Within ML-r²SCAN, the a-ZrO2/AuLu interface (remark: a learned potential made the glass) is found to have a unrelaxed work of separation of 3.43 J/m². a-Nd2Ca2O5 on top of 4H-SiC was studied in ML-r2SCAN with hybrid band edges (remark: a learned potential made the glass; this method failed a lab check; 4f levels left out), where its electron barrier equals -0.48 eV. The (11-20) facet of H12 Ir1 Mg1 Na1 Pr2 (R3m, rhombohedral) was studied in ML-r²SCAN (remark: 4f levels left out), where its ionization energy equals 5.33 eV. Within ML-r2SCAN+rVV10 with HSE06 band edges, the YAlO3(010) (orthorhombic perovskite structure)–Sb(0001) interface is found to have an electron barrier of 3.70 eV. the Pd-Au-Sn compound PdAu2Sn4 (R-3m, rhombohedral) was studied in ML-r²SCAN, where its bulk modulus equals 86 GPa. The (121) facet of lithium manganese telluride LiMnTe2 (Pbcn, orthorhombic) was studied in ML-r²SCAN, where its adsorption energy of OH by r2SCAN equals 0.12 eV. Within ML-r2SCAN+U, LiNiScF6 (P42nm) is found to have a mean electron effective mass of 30 m_e. La6 O18 Pt1 Sr7 (R-3, rhombohedral) was studied in ML-r²SCAN, where its static dielectric constant equals 18.0. Within ML-r2SCAN with HSE06 band edges, a Mn substitutional on Er in erbium hafnium sulfide Er2HfS5 (Pnma, orthorhombic) (in the growth that favours it most) (remark: further charges may be stable) is found to have a formation energy with Fermi level in mid gap of 0.87 eV. Ba3Ni2O6 (I4/mmm) was studied in ML-r²SCAN, where its formation energy equals -2.04 eV/atom. a-Si-Al-Y-B-O-N (cation ratio Si:Al:Y:B = 35:33:27:5, N/(N+O) = 0.15) was studied in ML-r2SCAN+rVV10 (remark: a learned potential made the glass), where its formation energy equals -2.97 eV/atom. Within ML-r2SCAN+rVV10, ordered Ba0.25Ca0.75Se (P6_3/mmc, hexagonal) is found to have a static dielectric constant of 11.5. a-Ti0.49Al0.37Ga0.14Ox was studied in ML-r²SCAN (remark: a learned potential made the glass), where its estimated gap with tail states equals 3.01 eV. Within ML-r²SCAN, the La-Ru-V compound LaRuV3 (I4mm, tetragonal) is found to have a phonon-limited resistivity at 300 K of 96 μΩ cm. Within ML-r2SCAN+rVV10, a-La0.44Si0.41Mg0.15Ox (remark: a learned potential made the glass) is found to have a density of 4.59 g/cm³. Within ML-r²SCAN, a-Si–Sb–Te (12 at.% Si, 30 at.% Sb and 58 at.% Te) (remark: a learned potential made the glass) is found to have a static dielectric constant of 26.9. ordered Mg0.5Zn0.5Al (Cmcm, orthorhombic) was studied in ML-r²SCAN, where its formation energy equals 0.00 eV/atom. Within ML-r2SCAN+rVV10 with HSE06 band edges, the Sb(01-12)/ML ZrNCl junction (remark: this method failed a lab check) is found to have an electron barrier of 0.19 eV. Within ML-r²SCAN, the GaP(110)/MgCu2 interface is found to have an interface energy of 0.59 J/m². cubic AlP(110) on top of layered LiNbO2(0001) was studied in ML-r2SCAN+rVV10 with HSE06 band edges, where its valence offset (film less substrate) equals -1.96 eV. Ta15Se22 (C2/m) was studied in ML-r²SCAN, where its plasma frequency equals 1.32 eV. the Mg-Pd-Ag compound MgPd4Ag3 (I4/mmm, tetragonal) was studied in ML-r²SCAN, where its plasma frequency equals 5.52 eV. cubic ScAl3(111)/orthorhombic K2PtS2(001) was studied in ML-r2SCAN+rVV10 (remark: this method failed a lab check), where its work of separation equals 0.40 J/m². Within ML-r2SCAN+rVV10 with HSE06 band edges, the BaO-terminated BaSnO3(001) (cubic perovskite structure)–Sn(100) interface is found to have an electron barrier of -0.44 eV.